Neural-network predictions

ML-DFT (r2SCAN) run on ScNi/AlP (110) Schottky contact finished: specific interface energy γi = -0.40 J m⁻²